Machine-learning estimates, not calculations

1. dysprosium(10-11) on Nb<sub>2</sub>B<sub>3</sub>(010): ML-predicted r²SCAN+rVV10 work of separation (WoS) 3.25 J/m^2
2. barium molybdate (001) on silver zinc tin sulfide (001): ML-predicted r²SCAN+rVV10 work of separation (WoS) 0.54 J/m^2
3. P6/mmm AlB2(10-11) on Cmc21 BaZnF4(010): ML-predicted r²SCAN+rVV10 (remark: this method failed a lab check: work of separation) work of separation (WoS) 0.81 J/m^2
4. Cmcm ZrSi(010) on R-3m HgIn(10-14): ML-predicted r²SCAN+rVV10 work of separation (WoS) 1.48 J/m^2
5. TiIr<sub>3</sub>(111) on AgScSe<sub>2</sub>(10-12): ML-predicted r²SCAN+rVV10 (remark: this method failed a lab check: work of separation) work of separation (WoS) 2.03 J/m^2
6. BaPd(111) on praseodymium oxysulfide (01-11): ML-predicted r²SCAN+rVV10 (remark: this method failed a lab check: work of separation) work of separation (WoS) 0.72 J/m^2
7. pentamolybdenum trisilicide (110) on titanium monosilicide (001): ML-predicted r²SCAN+rVV10 work of separation (WoS) 3.46 J/m^2
8. lead(111) on ditantalum nitride (10-10): ML-predicted r²SCAN+rVV10 work of separation (WoS) 2.19 J/m^2
9. cubic zinc sulfide (110) on silicon carbide (110) (F-43m): ML-predicted r²SCAN+rVV10 work of separation (WoS) 1.55 J/m^2
10. P4/mmm TiAl(101) on R-3m Ca2PI(0001): ML-predicted r²SCAN+rVV10 (remark: this method failed a lab check: work of separation) work of separation (WoS) 0.4 J/m^2
11. niobium carbide (100) on cadmium telluride (110): ML-predicted r²SCAN+rVV10 (remark: this method failed a lab check: work of separation) work of separation (WoS) 0.65 J/m^2
12. SrSn(001) on tin dioxide (110): ML-predicted r²SCAN+rVV10 (remark: this method failed a lab check: work of separation) work of separation (WoS) 1.48 J/m^2